crystal & space group & case & functional & remark & ionization potential (IP) [eV] \\
\hline
Ba$_2$NaHoNb$_2$F$_{16}$(100) slab & #2 & from the bulk band edges & ML-r2SCAN & 4f levels left out & 4.19 \\